Surrogate-model predictions

monoclinic HfO2 [P21/c], Cd on Hf's site next to interstitial Be; ML-estimated hybrid DFT (HSE06); binding energy E_b (energy cost of separating the pair) for Cd(Hf)′′ + Be(i)^× → (Cd(Hf)–Be(i))′′: 0.5 eV